ML-r2SCAN+rVV10 gives F-43m AlSb(110) deposited on Fd-3m Ca₂Nb₂O₇(110) a shortest distance across the interface of 1.76 angstrom.
ML-r2SCAN+rVV10 predicts that P2₁/c MoO₂(10-1) deposited on Pmmn Cu₃Sn(021) has a shortest distance across the interface of 1.97 angstrom.
ML-r2SCAN+rVV10 predicts that P63/mmc Pr(0001) on F-43m GaAs(110) has a shortest distance across the interface of 2.88 angstrom.
ML-r2SCAN+rVV10 gives Pm-3m TiRu(100) deposited on P-3m1 TiTe₂(0001) a shortest distance across the interface of 2.63 angstrom.
ML-r2SCAN+rVV10 predicts that Pm-3m SrMnO₃(100) deposited on F-43m GaAs(100), fit 2 has a shortest distance across the interface of 1.86 angstrom.
ML-r2SCAN+rVV10 predicts that P-3m1 PtSe₂(0001) deposited on Cmc2₁ Ca₃Ti₂O₇(110) has a shortest distance across the interface of 2.87 angstrom.
ML-r2SCAN+rVV10 predicts that Cmc2₁ K₂S₃(010) deposited on R-3c TeO₃(11-20), fit 2 has a shortest distance across the interface of 2.28 angstrom.
ML-r2SCAN+rVV10 gives C2/c GdNbO₄(010) deposited on R-3c Al₂O₃(01-12), fit 2 a shortest distance across the interface of 1.87 angstrom.
ML-r2SCAN+rVV10 gives C2/c Y₂MoO₆(010) deposited on I4/mmm Ba₂HfS₄(101) a shortest distance across the interface of 2.37 angstrom.
ML-r2SCAN+rVV10 predicts that Fm-3m SrSe(100) deposited on P2₁/c NdPO₄(001) has a shortest distance across the interface of 2.48 angstrom.
ML-r2SCAN+rVV10 predicts that P42/mnm TaO2(100) on F-43m InP(110) has a shortest distance across the interface of 2.18 angstrom.
ML-r2SCAN+rVV10 gives Fm-3m Co₂FeGa(100) deposited on Fm-3m CaF₂(110) a shortest distance across the interface of 2.11 angstrom.